Estimates from a network trained on simulations for possibly hypothetical materials (not simulated directly).

Q: What does ML-r2SCAN give for cubic Mg<sub>4</sub>Ti<sub>3</sub>Sn<sub>3</sub>Pd<sub>3</sub>Pt<sub>3</sub> (F-43m)?
A: The unscreened plasma energy of free electrons is 2.06 eV.

Q: What does ML-r2SCAN give for monoclinic BaPd<sub>2</sub>Zn<sub>3</sub> (C2/m)?
A: The unscreened plasma energy of free electrons is 3.93 eV.

Task: estimate the ML-r2SCAN result for monoclinic Nd<sub>2</sub>PdPb (C2/c).
Answer: unscreened plasma energy of free electrons 2.11 eV

Q: What does ML-r2SCAN give for monoclinic Ti<sub>2</sub>RhGa<sub>3</sub> (Cm)?
A: The unscreened plasma energy of free electrons is 2.74 eV.